Estimated by a model fitted to DFT

monoclinic HfO2 in P21/c, Nb(Hf)–Ti(Hf) complex
functional: ML-hybrid DFT (HSE06)
remark: shallow levels aren't counted
(-3/-2) charge transition level above the VBM: 5.49 eV